Surrogate-model predictions

## P-6m2 MoP(0001) grown on P6/mmm YSi2(10-10)
surrogate r2SCAN+rVV10 results
interfacial work of separation: 4.46 J m⁻²

## P63/mmc Be(0001) grown on Pm-3m RuAl(110)
surrogate r2SCAN+rVV10 results
interfacial work of separation: 4.21 J m⁻²